Machine-learning estimates, not calculations

formula & theory & remark & work of separation [J m-2] \\
\hline
W(110)/B-terminated MoB2(0001) stack & estimated r2SCAN+rVV10 & this method has passed no lab check, and failed one on pairs that react & 5.23 \\
Co2AlSi2(01-11) (P-3m1)/CuAl(001) (C2/m) stack & estimated r2SCAN+rVV10 & - & 3.38 \\
P6/mmm HfB2(10-11) on R-3m RbLaS2(10-14) & estimated r2SCAN+rVV10 & this method failed a lab check: work of separation & 1.33 \\
Fm-3m NiSi2(110) on Cmc21 Bi2GeO5(100) & estimated r2SCAN+rVV10 & this method failed a lab check: work of separation & 1.37 \\
Zn(0001)/CoSi(110) stack & estimated r2SCAN+rVV10 & this method has passed no lab check, and failed one on pairs that react & 1.8 \\
Te2O5(001) (P21)/ZnPtF6(01-12) (R-3) stack & estimated r2SCAN+rVV10 & - & 1.02 \\
P63/mmc AlTi4N3(0001) on Im-3m Cr(110) & estimated r2SCAN+rVV10 & - & 4.52 \\
Ir(001)/Sc-terminated ScB2(11−21) stack & estimated r2SCAN+rVV10 & this method has passed no lab check, and failed one on pairs that react & 4.19 \\
LaZn(110) (Pm-3m)/YGe3(010) (Cmcm) stack & estimated r2SCAN+rVV10 & - & 2.48 \\
Na2S(111) (Fm-3m)/LaCuOS(102) (P4/nmm) stack & estimated r2SCAN+rVV10 & - & 0.45 \\
FeNi(100) (P4/mmm)/Mg(0001) (P63/mmc) stack & estimated r2SCAN+rVV10 & - & 2.81 \\
OsAl2(001) (I4/mmm)/CaCN2(11-20) (R-3m) stack & estimated r2SCAN+rVV10 & - & 1.2 \\
RbAlF4(111) (P4/mbm)/TiO2(101) (P42/mnm) stack & estimated r2SCAN+rVV10 & - & 0.82 \\
W(100) (Im-3m)/Ti3SiC2(0001) (P63/mmc) stack & estimated r2SCAN+rVV10 & - & 5.75 \\
AuSn(0001) (P63/mmc)/TlSbTe2(0001) (R-3m) stack & estimated r2SCAN+rVV10 & this method failed a lab check: work of separation & 0.7 \\
ZrC(100) (Fm-3m)/SrHg(110) (Pm-3m) stack & estimated r2SCAN+rVV10 & - & 1.5 \\
P6/mmm LaGa2(0001) on R-3m B13C2(0001) & estimated r2SCAN+rVV10 & - & 3.07 \\
ThRh3(100) (Pm-3m)/RuB2(110) (Pmmn) stack & estimated r2SCAN+rVV10 & - & 4.69 \\
LaSb(100) (Fm-3m)/PdSi(111) (Pnma) stack & estimated r2SCAN+rVV10 & - & 1.61 \\
LiZn(110) (Fd-3m)/TaSi2(0001) (P6422) stack & estimated r2SCAN+rVV10 & - & 2.74 \\
F-43m CdSe(110) on I4/mmm KrF2(101) & estimated r2SCAN+rVV10 & - & 0.32 \\
TiSi2(001) (Cmcm)/SrF2(110) (Fm-3m) stack & estimated r2SCAN+rVV10 & this method failed a lab check: work of separation & 0.58 \\
R-3m Bi(0001) on R-3m RbHoS2(10-14) & estimated r2SCAN+rVV10 & this method failed a lab check: work of separation & 0.33 \\
LaNi2(110) (Fd-3m)/YPd3(110) (Pm-3m) stack & estimated r2SCAN+rVV10 & - & 3.21 \\
SrGa4(101) (I4/mmm)/LaGa2(10-11) (P6/mmm) stack & estimated r2SCAN+rVV10 & - & 2.14 \\
R32 Ni3S2(10-11) on Cmcm ZrSi2(010) & estimated r2SCAN+rVV10 & - & 2.86 \\
LuPd(111) (Pm-3m)/Hf(0001) (P63/mmc) stack & estimated r2SCAN+rVV10 & - & 3.25 \\
WC(10-10) (P-6m2)/Ni3Sn4(100) (C2/m) stack & estimated r2SCAN+rVV10 & - & 3.4 \\
PdSi(101) (Pnma)/Na(110) (Im-3m) stack & estimated r2SCAN+rVV10 & - & 1.51 \\
Cs(100) (Im-3m)/BP(100) (F-43m) stack & estimated r2SCAN+rVV10 & this method failed a lab check: work of separation & 1.69 \\
Ca(100) (Fm-3m)/ZrGe2(021) (Cmcm) stack & estimated r2SCAN+rVV10 & - & 2 \\
P4/mmm Sr2Nb5O9(001) on P63/mmc Pt2B(0001) & estimated r2SCAN+rVV10 & - & 2.02 \\